Estimated by a model fitted to DFT

1. MgBr₂(0001)/Gd₃BiO₃(20-1) interface: estimated r²SCAN+rVV10 work of interfacial separation 0.73 J m-2
2. Ti₆O(0001)/TaS₂(0001) interface: estimated r²SCAN+rVV10 work of interfacial separation 3.41 J m-2
3. Fd-3m PrPt2(110) on Fm-3m LaMg3(110): estimated r²SCAN+rVV10 work of interfacial separation 2.93 J m-2
4. YB₁₂(110)/BaZrO₃(100) interface: estimated r²SCAN+rVV10 (remark: this method failed a lab check: work of separation) work of interfacial separation 1.8 J m-2
5. F-43m GaAs(110) on Pm-3m KZnF3(100): estimated r²SCAN+rVV10 work of interfacial separation 0.59 J m-2
6. I4/mmm Ba2ZnN2(101) on P42/mnm TiO2(110): estimated r²SCAN+rVV10 work of interfacial separation 0.77 J m-2
7. ErMg(111)/PtSi(100) interface: estimated r²SCAN+rVV10 work of interfacial separation 3.56 J m-2
8. Tm(10-10)/TiW(100) [bcc (100)] interface: estimated r²SCAN+rVV10 work of interfacial separation 3.02 J m-2
9. Ag(111)/BeO(10−10) interface: estimated r²SCAN+rVV10 (remark: this method failed a lab check: a work of adhesion's change between two substrates) work of separation (WoS) 0.56 J m-2
10. P6/mmm YGa2(10-11) on P63/mmc MnAs(10-10): estimated r²SCAN+rVV10 work of interfacial separation 1.62 J m-2
11. Nb₂AlC(0001)/BaMoO₃(110) interface: estimated r²SCAN+rVV10 work of interfacial separation 2.77 J m-2
12. Cu(100)/RbCaF₃(110) interface: estimated r²SCAN+rVV10 (remark: this method failed a lab check: work of separation) work of interfacial separation 0.62 J m-2